Estimates for ideal, clean interfaces

- hcp Os(0001) on a cubic LaCd(110) substrate: estimated r2SCAN+rVV10 work of separation 3.36 J/m²
- Ce(001) on Ta-ended Ta2B(001) (CuAl2 structure): estimated r2SCAN+rVV10 (remark: this method has passed no lab check, and failed one on pairs that react) work of separation 3.02 J/m²
- MAX-phase Ti₂GaN(0001) on an orthorhombic ZnSiN₂(100) substrate: estimated r2SCAN+rVV10 (remark: this method failed a lab check: work of separation) work of separation 4.08 J/m²
- Os(0001) on NbC(110) (rock salt structure): estimated r2SCAN+rVV10 (remark: this method has passed no lab check, and failed one on pairs that react) work of separation 5.02 J/m²
- cubic Xe(111) on a PuBr3-type DyCl₃(021) substrate: estimated r2SCAN+rVV10 work of separation 0.04 J/m²
- Fd-3m Ti2C(100) on I41/amd Mo2N(001): estimated r2SCAN+rVV10 work of separation 5.16 J/m²
- orthorhombic Pd₃S(001) on a stannite Cu₂CdGeTe₄(110) substrate: estimated r2SCAN+rVV10 (remark: this method failed a lab check: work of separation) work of separation 1.72 J/m²
- rock-salt ErAs(100) on a 1:2 ordered perovskite Ba₃MgNb₂O₉(01-11) substrate: estimated r2SCAN+rVV10 (remark: this method failed a lab check: work of separation) work of separation 1.79 J/m²